Within ML-HSE, SnIn2SrP4 [No. 82] is found to have an estimated E_gap of 1.12 eV.